A fitted model's guesses for known or invented materials

Within ML-r²SCAN+rVV10, barium gallium selenide (BaGa$_2$Se$_4$) (I422) is found to have a m$_e$* of 0.36 m_0.
Within an ML model of a dielectric-dependent hybrid + spin-orbit coupling, LaLuO3/K0.5Ag0.5TaO3 on AgSbO3(001) (remark: this method failed a lab check) is found to have a valence band offset of the first layer with respect to the second layer of 0.26 eV.
Within ML-HSE06, NiC2O5 (Cm) is found to have an ε$_s$ of 5.22.
Within an ML model of the study of adsorption in HSE06+D4 (starting from r²SCAN's structures), the (001) surface of Tm2NiSi3 (Fmmm) is found to have a ΔE$_{ads}$(CO) at the HSE06-D4 level of -1.96 eV.
SmVP3 (Pnma) was studied in ML-r²SCAN+U (remark: without LO-TO splitting), where its maximum zone-center phonon frequency (no LO-TO splitting) equals 418 cm^-1.
Within ML-r²SCAN+rVV10 with HSE06 band edges, a ZrSe$_2$ (0001)/Ho$_2$O$_2$Se (0001) heterostructure (remark: 4f levels left out) is found to have a valence band offset of the film with respect to the substrate of -0.58 eV.
GaSr$_2$AsO$_6$ (P$\bar{1}$) was studied in ML-HSE06, where its predicted energy gap equals 2.98 eV.
Within ML-r²SCAN+rVV10 with HSE06 band edges, a CaS (100)/SnO$_2$ (100) heterostructure is found to have a valence band offset of the film with respect to the substrate of 2.56 eV.
C$_5$H$_5$Cl$_3$GaN (P2$_1$/c) was studied in ML-r²SCAN+rVV10, where its m$_e$* equals 10.8 m_0.
A neutral O vacancy in Ba3Ir2O9 (R-3c) (O-rich) was studied in ML-r²SCAN, where its formation energy E$_f$ equals 2.41 eV.
SrMn2(P2O7)2 (P1) was studied in ML-HSE06, where its high-frequency relative permittivity equals 2.96.
Within ML-HSE06, an Au-on-Ba antisite defect (AuBa) in barium calcium gold oxide (BaCa$_4$Au$_2$O$_8$) (P1) (remark: further charges may be stable) is found to have an ε(0/-) − E$_v$ of 1.44 eV.